Estimates, from a fitted model

Columns: ML-estimated bulk modulus K [gigapascals]; ML-estimated formation enthalpy [eV/at.]
PtC (Fm-3m) 241 0.41
La2.82Bi0.18SnN0.93O0.04 72 -1.19
SeHg3 33.9 -0.10
C2B (#140) 167 0.16
Ta2Mn4Se9 41.9 -0.85
Ta2Co0.19Rh0.81 242 -0.31
TmAg2H5 64 -0.19
NaB12N6 106 -0.75
PPd2 151 -0.52
SmGe2H2 70 -0.46
VBrB 47.0 -0.87
Fe3O 146 -0.54
SrZn2Ge2O7 85 -2.20
GdVRuO 143 -1.56
Pt0.92Pd0.08As2 (#205) 210 -0.59
Fe3P2S8 38.7 -0.49